Estimates, from a fitted model

For each compound: ML-estimated band gap E_g [electron volts]; ML-estimated zero-frequency dielectric constant; ML-estimated bulk modulus B [gigapascals]; ML-estimated coefficient of linear thermal expansion [10⁻⁶/K]; ML-estimated high-frequency dielectric constant
Hg2SiSe4: 1.61 17.9 40.9 9.9 8.4
TeW3S7I6: 1.27 9.5 16.5 23.3 6.9
Cs2SiI6: 2.06 6.6 10.8 41.2 4.11
Cs2FeBr4: 2.85 6.0 13.9 29.8 2.94
CuYTeO: 2.16 18.1 79 14.1 7.9
GaH9C3: 5.70 4.27 8.4 29.7 2.59
Cs2Na0.1Li0.9VO4: 3.91 8.2 34.9 25.6 2.98
HoVTe2O8: 2.59 23.1 67 10.3 4.99
Rb2SeF6: 4.92 6.3 17.8 40.2 2.25
Zn2TeSe: 2.23 9.7 59 8.2 6.7
Al3Te2.1Se0.9: 1.97 10.4 30.4 14.4 7.5
KHgSbSe2.55S0.45: 1.78 19.0 20.3 23.1 7.0
LiFe2O5: 0.80 18.2 90 13.5 7.1
Ag0.1Na0.9YbP2S6: 1.85 10.2 32.6 16.5 5.3
CsNa2P (cesium sodium phosphide): 1.03 15.9 20.6 33.7 6.4
KSn2Br5 (potassium tin bromide): 3.15 22.1 15.4 34.2 4.75
MgSc2Te4 (magnesium scandium telluride): 1.22 16.2 44.4 11.0 8.2
Fe3GaN4 (iron gallium nitride): 0.67 19.3 164 7.0 10.9
Ge3Bi2Te5.94S0.06: 0.26 149 38.2 17.6 38.8
CsGdZnTe0.9S2.1: 2.90 11.9 29.1 18.8 5.4
Cs2TlSnCl5 (cesium thallium tin chloride): 2.89 19.5 16.4 28.7 3.83
Cu2Zn0.25Cd0.75SnS4: 1.38 11.0 67 8.9 7.4
Pb0.9Se0.83Ge0.17S0.1: 0.48 113 40.4 18.9 17.2
SrP2O5.85Sb0.15: 6.53 7.4 58 14.1 2.63
LiBa4Cu0.97K0.03O10C2: 2.56 12.2 71 16.8 3.49
LiGa0.3In0.7Te2: 1.77 9.5 29.1 10.2 6.4
Cd0.96Hg0.04Se (cadmium mercury selenide): 1.54 10.1 52 3.5 6.3
Ba3Zn2Cu2Cr2O5: 1.29 16.6 90 13.0 6.4
Cl6Fe4S (space group Imm2): 2.98 6.7 28.0 20.5 3.88
WOCl2: 1.74 7.0 36.5 15.7 5.2
CeEuO3 (cerium europium oxide): 2.99 22.8 132 10.3 4.51
Si4P4Cr0.1Ru0.9: 1.73 17.1 117 6.6 13.1